Surrogate-model predictions

ferroelectric orthorhombic HfO2, Na interstitial complexed with a N atom occupying an O lattice site / ML-predicted HSE06 (remark: shallow levels aren't counted) / transition level above valence band (0/-2) 5.77 eV
cubic Sc2O3 (Ia-3), Zn on Sc's site next to a vacancy of O / surrogate HSE06 / binding energy (positive if they attract) (Zn_Sc(0) + v_O(+2) → Zn_Sc–v_O(+2)) 0.94 eV